Calculated results with some random noise added

At the approximate HSE06 level, Ti on Al's site next to Zn on Al's site in α-Al2O3 shows a +1/0 ionization level above the VBM of 0.1 eV. At the approximate HSE06 level, a gallium atom occupying a zirconium site paired with niobium replacing a zirconium atom in m-ZrO2 shows a transition level above valence band (-1/-2) of 4.97 eV. According to approximate HSE06, a complex of C at an O site and a Li_i interstitial in monoclinic HfO2 has a position of the 0/-1 level above the VBM of 2.64 eV. At the approximate HSE06 level, B on Si's site next to interstitial F in α-quartz SiO2 (remark: B_Si–F_i(-2) is lower with its parts further apart; B_Si–F_i can rearrange into a lower defect) shows a transition level above valence band (-1/-2) of 3.8 eV.